non-crystalline Si$_{0.5}$Ta$_{0.24}$Ga$_{0.2}$Zn$_{0.06}$O$_{1.96}$
functional: ML-r2SCAN+rVV10
remark: a learned potential made the glass
mass density: 4.17 g/cm3

non-crystalline ZrHfAlO$_{x}$N$_{y}$ (Zr:Hf:Al = 46:31:23, O:N = 87:13)
functional: ML-r2SCAN+rVV10
remark: a learned potential made the glass
mass density: 6.49 g/cm3

non-crystalline Ba$_{0.15}$P$_{0.13}$N$_{0.72}$
functional: ML-r²SCAN
remark: a learned potential made the glass
mass density: 4.14 g/cm3

a-Co$_{0.41}$Ta$_{0.27}$B$_{0.32}$
functional: ML-r²SCAN
remark: a learned potential made the glass
mass density: 11.69 g/cm3

non-crystalline Ge$_{0.54}$As$_{0.14}$Se$_{0.32}$
functional: ML-r2SCAN+rVV10
remark: a learned potential made the glass
mass density: 4.91 g/cm3

amorphous Cr73Ge27 oxynitride with 24% N
functional: ML-r2SCAN+rVV10
remark: a learned potential made the glass
mass density: 4.39 g/cm3

non-crystalline Ag$_{0.52}$Te$_{0.34}$Se$_{0.14}$
functional: ML-r2SCAN+rVV10
remark: a learned potential made the glass
mass density: 7.47 g/cm3

non-crystalline BaSiBO$_{x}$N$_{y}$ (Ba:Si:B = 56:30:14, O:N = 12:88)
functional: ML-r2SCAN+rVV10
remark: a learned potential made the glass
mass density: 4.62 g/cm3

non-crystalline W$_{0.69}$Zr$_{0.22}$Ti$_{0.09}$O$_{2.69}$
functional: ML-r2SCAN+rVV10
remark: a learned potential made the glass
mass density: 5.29 g/cm3

non-crystalline Si$_{0.36}$Se$_{0.64}$
functional: ML-r2SCAN+rVV10
remark: a learned potential made the glass
mass density: 3.20 g/cm3

amorphous Ti81Nb19
functional: ML-r²SCAN
remark: a learned potential made the glass
mass density: 5.39 g/cm3

a-Ti$_{0.57}$Ca$_{0.22}$Zr$_{0.21}$
functional: ML-r²SCAN
remark: a learned potential made the glass
mass density: 3.87 g/cm3

a-Hf$_{0.67}$Zr$_{0.33}$
functional: ML-r²SCAN
remark: a learned potential made the glass
mass density: 11.24 g/cm3

non-crystalline Bi$_{0.68}$Nb$_{0.32}$O$_{1.82}$
functional: ML-r2SCAN+rVV10
remark: a learned potential made the glass
mass density: 7.31 g/cm3

non-crystalline Si$_{0.5}$Ta$_{0.25}$Hf$_{0.16}$La$_{0.09}$O$_{2.08}$
functional: ML-r2SCAN+rVV10
remark: a learned potential made the glass
mass density: 5.03 g/cm3

non-crystalline Fe$_{0.37}$Ge$_{0.41}$Te$_{0.22}$
functional: ML-r2SCAN+rVV10
remark: a learned potential made the glass
mass density: 6.27 g/cm3